## manganese in copper at 700 K
ML-DFT-r2SCAN results
grain boundary segregation free energy: -0.23 eV

## antimony in silver at 550 K
ML-DFT-r2SCAN results
grain boundary segregation free energy: -0.17 eV

## strontium in molybdenum at 600 K
ML-DFT-r2SCAN results
grain boundary segregation free energy: -2.24 eV

## nitrogen in aluminum at 850 K
ML-DFT-r2SCAN results
grain boundary segregation free energy: -0.32 eV

## selenium in tantalum at 500 K
ML-DFT-r2SCAN results
grain boundary segregation free energy: -1.68 eV

## Ga in Rh at 650 K
ML-DFT-r2SCAN results
grain boundary segregation free energy: -0.32 eV

## lithium in copper at 750 K
ML-DFT-r2SCAN results
grain boundary segregation free energy: -0.23 eV

## bismuth in ruthenium at 550 K
ML-DFT-r2SCAN results
grain boundary segregation free energy: -1.06 eV

## chlorine in gold at 900 K
ML-DFT-r2SCAN results
grain boundary segregation free energy: -0.50 eV

## Te in Al at 800 K
ML-DFT-r2SCAN results
grain boundary segregation free energy: -1.07 eV

## beryllium in platinum at 750 K
ML-DFT-r2SCAN results
grain boundary segregation free energy: -0.37 eV

## F in Cu at 500 K
ML-DFT-r2SCAN results
grain boundary segregation free energy: -0.97 eV